the rhombohedral RbLuSe₂(101̄4)/cubic Cu₂O(110) heterojunction was studied in ML-r2SCAN+rVV10 with HSE06 band edges, where its valence-band edge of RbLuSe₂ above that of Cu₂O equals -0.22 eV.
Within ML-r2SCAN+rVV10 with HSE06 band edges, the monoclinic PbTi₃O₇(100)/tetragonal Ba₃SiO₅(112) heterojunction is found to have a valence-band edge of PbTi₃O₇ above that of Ba₃SiO₅ of -0.85 eV.
the rhombohedral NaErS₂(0001)/rhombohedral InSe(0001) heterojunction was studied in ML-r2SCAN+rVV10 with HSE06 band edges (remark: 4f levels left out), where its valence-band edge of NaErS₂ above that of InSe equals 1.15 eV.
the cubic Li₃Sb(111)/hexagonal ZnO(0001)B heterojunction, coincidence cell 2 was studied in ML-r2SCAN+rVV10 with HSE06 band edges, where its valence-band edge of Li₃Sb above that of ZnO equals 2.68 eV.
Fm-3m LiI(100) on I-42d CuGaSe2(101), fit 2 was studied in ML-r2SCAN+rVV10 with HSE06 band edges, where its valence-band edge of LiI above that of CuGaSe₂ equals -1.17 eV.
Within ML-r2SCAN+rVV10 with HSE06 band edges, Pbcn CaB2O4(001) on R-3m CsICl2(12-32) is found to have a valence-band edge of CaB₂O₄ above that of CsICl₂ of -0.65 eV.
Within ML-r2SCAN+rVV10 with HSE06 band edges, the monoclinic AlNbO₄(110)/trigonal SiO₂(101̄0) heterojunction is found to have a valence-band edge of AlNbO₄ above that of SiO₂ of 0.44 eV.
the rhombohedral AlF₃(101̄4)/tetragonal HfGeO₄(112) heterojunction, coincidence cell 2 was studied in ML-r2SCAN+rVV10 with HSE06 band edges, where its valence-band edge of AlF₃ above that of HfGeO₄ equals -2.97 eV.
Within ML-r2SCAN+rVV10 with HSE06 band edges, the tetragonal MgF₂(100)/monoclinic AlGa₃N₄(010) [wurtzite (11-20)] heterojunction is found to have a valence-band edge of MgF₂ above that of AlGa₃N₄ of -4.18 eV.
Within ML-r2SCAN+rVV10 with HSE06 band edges, Fm-3m Mg2Si(111) on R-3m Bi2GeTe4(0001) is found to have a valence-band edge of Mg₂Si above that of Bi₂GeTe₄ of 0.82 eV.
Fm-3m LiH(100) on P-4m2 InGaP2(112) [zincblende (110)] was studied in ML-r2SCAN+rVV10 with HSE06 band edges, where its valence-band edge of LiH above that of InGaP₂ equals -1.23 eV.
Fm-3m K2Te(110) on Fddd RuAl2(111), fit 2 was studied in ML-r2SCAN+rVV10 with HSE06 band edges, where its valence-band edge of K₂Te above that of RuAl₂ equals -2.35 eV.
Within ML-r2SCAN+rVV10 with HSE06 band edges, the hexagonal K₃Bi(0001)/cubic Ar(111) heterojunction is found to have a valence-band edge of K₃Bi above that of Ar of 7.04 eV.
Within ML-r2SCAN+rVV10 with HSE06 band edges, the cubic CaSe(100)/trigonal La₂O₂S(0001) heterojunction is found to have a valence-band edge of CaSe above that of La₂O₂S of 1.09 eV.
F-43m SiC(110) on R-3m Sb2Te3(0001) was studied in ML-r2SCAN+rVV10 with HSE06 band edges, where its valence-band edge of SiC above that of Sb₂Te₃ equals -1.19 eV.
the cubic KTaO₃(100)/cubic KZnF₃(100) heterojunction was studied in ML-r2SCAN+rVV10 with HSE06 band edges, where its valence-band edge of KTaO₃ above that of KZnF₃ equals 0.89 eV.